Estimates for ideal, clean interfaces

Calculations on cubic TiW(111) [bcc (111)] on top of cubic Ir(110) with surrogate r2SCAN+rVV10 yield a work of interfacial separation of 7.27 J/m².
Calculations on rhombohedral MoB2(10-14) on top of cubic Li2Te(111) with surrogate r2SCAN+rVV10 (remark: this method failed a lab check: work of separation) yield a work of interfacial separation of 0.91 J/m².
Calculations on cubic TbHg(100) on top of orthorhombic ScGe2(021) with surrogate r2SCAN+rVV10 yield a work of interfacial separation of 2.57 J/m².
With surrogate r2SCAN+rVV10, we obtain for orthorhombic Ni2Ge(001) on top of monoclinic AlNbO4(110) (remark: this method failed a lab check: work of separation) a work of interfacial separation of 1.54 J/m².
With surrogate r2SCAN+rVV10, we obtain for cubic TmAu(100) on top of monoclinic BiVO4(010) (remark: this method failed a lab check: work of separation) a work of interfacial separation of 2.87 J/m².
Calculations on tetragonal Fe2B(101) on top of tetragonal In(101) with surrogate r2SCAN+rVV10 yield a work of interfacial separation of 2.1 J/m².
Calculations on orthorhombic Na2S5(001) on top of orthorhombic MoO3(100) with surrogate r2SCAN+rVV10 yield a work of interfacial separation of 0.53 J/m².
Calculations on cubic Rh(111) on top of trigonal Ta2C(01-11) with surrogate r2SCAN+rVV10 yield a work of interfacial separation of 5.03 J/m².